rhombohedral Pd4RhPt2Ag (#166); ML-r2SCAN; R at λ = 650 nm 74.2 %
monoclinic Ho4Ir7Ni6 (#8); ML-r2SCAN; R at λ = 650 nm 64.5 %